| crystal | space group | system | functional | result |
|---|---|---|---|---|
| Zn2Tc2GePdAu10 | Immm | - | ML-DFT-r2SCAN | maximum plasma energy ħω_p 4.6 eV |
| Cu1 La2 Rh1 | P2_1/m | - | ML-DFT-r2SCAN | C44 17 GPa |
| Fe1 Mn1 O6 Sn1 Ti1 | P2_1/m | at T = 300 K | ML-r2SCAN+U | frequency at 50% cumulative lattice thermal conductivity 57 cm-1 |
| Np2 O6 Sn1 | Pbcn | - | ML-r2SCAN+U | widest phononic band gap 17 cm-1 |